All results below come from a machine-learned surrogate that estimates what the named method would give; none is a calculation or measurement. Some random noise has been added.

The ML-estimated r2SCAN meta-GGA result for the relaxed separation work (lower of the values for leaving the impurity on the film or on the substrate) of the W (110)/N-ended tungsten carbide-structured TaN (10-12) interface after the addition of H at 1/2 monolayer coverage (remark: not checked against measurements) is 2.4 J/m2.
According to ML-estimated r2SCAN meta-GGA, the relaxed separation work (lower of the values for leaving the impurity on the film or on the substrate) for the interface between Sb (0001) and SrF2 (111) containing 0.88 ML of Si (remark: not checked against measurements) equals about 0.0 J/m2.
[ML-estimated HSE06 hybrid DFT] The binding energy of the complex (neutral pair from neutral constituents, positive if bound) for a hydrogen–arsenic defect pair (H_Ge–As_Ge) in diamond-cubic Ge is 1.7 eV.
The ML-estimated HSE06 hybrid DFT association energy (neutral defects, > 0 is attractive) for Sr on Zr's site next to interstitial Al in HfZrO4 (Pc, an ordered alloy) is about 6.2 eV.
The table lists the ML-estimated HSE06 hybrid DFT binding energy (positive if they attract) (between neutral defects) for the complex formed by a N interstitial and a Br-on-O substitution in beta-Ga2O3 (C2/m, No. 12) as 0.6 eV.
Result for Ga on Mo's site next to Se on S's site in 2H-MoS2 (P63/mmc), ML-estimated HSE06 hybrid DFT level, binding energy (positive if they attract) (between neutral defects): 0.3 eV.
If you need the relaxed adhesion energy (work per area to split the interface, minimized over which surface keeps the impurity) for Pt (001)/PdCoO2 (01-12) with 11.6 atoms/nm² of C between film and substrate (remark: this method has passed no lab check, and failed one on pairs that react), ML-estimated r2SCAN+rVV10 gives 2.29 J/m2.
Within the ML-estimated HSE06 hybrid DFT approximation, the association energy for neutral defects (isolated defects minus complex) for the Co–Sc complex (Co_Mg–Sc_i) in magnesia takes the value 6.57 eV.
The ML-estimated HSE06 hybrid DFT result for the complex binding energy (neutral pair from neutral constituents, positive if bound) of the Al_i–Na_i complex in diamond cubic elemental silicon is about 0.9 eV.
Question: For V-ended VB2 (0001) coated with Au (001), with N at 4.3 atoms per nm² at the boundary (remark: not checked against measurements), what is the film-substrate work of separation (including relaxation, with the impurity remaining on the surface where it is more stable) in ML-estimated r2SCAN meta-GGA? Answer: 2.02 J/m2.
At the ML-estimated r2SCAN meta-GGA level, the relaxed work of separation (cost per unit area of detaching the film, with the impurity on the more favourable face) for W (110) deposited over 1.4e15 atoms/cm² of O on Ti-ended Ti5Si3 (0001) (remark: not checked against measurements) is 1.42 J/m2.
In this work, the relaxed work of adhesion for a layer of W (110) on a substrate of LaPO4 (010) with P impurities at 4.6e14 cm⁻² sandwiched between them (remark: not checked against measurements) at the ML-estimated r2SCAN meta-GGA level is 0.1 J/m2.
For a system consisting of the Pb (001)/Mo2C (111) junction incorporating Cl impurities at 6.8e14 cm⁻² (remark: this method has passed no lab check, and failed one on pairs that react), the ML-estimated r2SCAN+rVV10 separation energy per unit area (after relaxation, impurity kept on the side that minimizes the energy) is 0.4 J/m2.
If you need the pairing energy for neutral defects (positive means attraction) for a Zr interstitial paired with a substitutional O impurity at the Te site in cubic CdTe, ML-estimated HSE06 hybrid DFT gives 1.78 eV.
Our ML-estimated HSE06 hybrid DFT estimate of the association energy for neutral pair from neutral constituents (isolated defects minus complex) for Ga on Ge's site next to interstitial Mn in zinc-blende SiGe (F-43m, an ordered alloy) is 1.51 eV.
In the case of Pt (111) deposited over Al at 0.93 monolayer coverage on PtCoO2 (01-12) (remark: not checked against measurements), the separation energy per unit area (after relaxation, impurity kept on the side that minimizes the energy) from ML-estimated r2SCAN meta-GGA is 3.2 J/m2.
